Machine-learning estimates, not calculations

| compound | space group | case | method | complex binding energy for (Ag$_{\mathrm{In}}$-Be$_{\mathrm{In}}$) (q = -1) from Ag$_{\mathrm{In}}$ (q = -1) + Be$_{\mathrm{In}}$ (q = 0) (positive = bound) [eV] |
|---|---|---|---|---|
| monoclinic Ga1 In1 O4 Zn1 | P2/m | (Be$_{\mathrm{In}}$–Ag$_{\mathrm{In}}$) defect complex, atomically ordered alloy | ML-HSE | 0.66 |